Properties predicted by machine learning for possibly hypothetical materials:

ML-r2SCAN with HSE06 band edges run on BaGe6 on top of 4H-SiC (0001) (remark: this method failed a lab check) finished: n-type SBH = 0.9 eV
ML-r2SCAN with HSE06 band edges run on ZrPd3 on AlN(000-1) (remark: this method failed a lab check) finished: n-type SBH = 2.4 eV
ML-r2SCAN with HSE06 band edges run on PdBi2 on top of Ge (110) (remark: this method failed a lab check) finished: n-type SBH = 0.6 eV
ML-r2SCAN with HSE06 band edges run on YRh2 on O-terminated diamond(111) (remark: this method failed a lab check) finished: n-type SBH = 4.4 eV
ML-r2SCAN with HSE06 band edges run on VNi2Ga on top of GaN (10-10) (remark: this method failed a lab check) finished: n-type SBH = 0.9 eV
ML-r2SCAN with HSE06 band edges run on V2Ga5 on diamond(110) (remark: this method failed a lab check) finished: n-type SBH = 4.3 eV
ML-r2SCAN with HSE06 band edges run on TiFe on AlN(000-1) (remark: this method failed a lab check) finished: n-type SBH = 2.3 eV
ML-r2SCAN with HSE06 band edges run on WP2 on top of AlGaN2 (000-1) (remark: this method failed a lab check) finished: n-type SBH = 1.3 eV